Sb(0001) on top of VB(111) (CrB type)
functional: ML-r2SCAN+rVV10
remark: this method failed a lab check
interfacial cleavage energy: 1.35 J/m2

Ni3Pt3Rh4Ir2O18 (space group P3, trigonal)
functional: ML-r2SCAN+U
remark: without LO-TO splitting
highest optical phonon frequency at Γ: 669 cm^-1